- V$_2$Pt$_3$Ge (#65): ML-r²SCAN plasma frequency ω$_p$ 2.56 eV
- CsCaGe$_2$C$_8$ (#1): ML-r²SCAN r2SCAN plasma frequency 3.47 eV
- FeRh$_4$Zn$_2$In (#156): ML-r²SCAN plasma frequency ω$_p$ 4.32 eV
- ZrPd$_4$O$_8$ (#166): ML-r²SCAN plasma frequency ω$_p$ 1.45 eV